Crystal & Space group & Case & Theory & Remark & Result \\
\hline
fcc Au(110)/tetragonal BaTe2(101) contact & - & - & ML-r²SCAN+rVV10 with HSE06 band edges & this method failed a lab check & Schottky barrier to the conduction band 0.87 eV \\
Ba13Sr2 & P-1, #2 & (01-1) surface plane & ML-r²SCAN & - & E_vac − EF 2.38 eV \\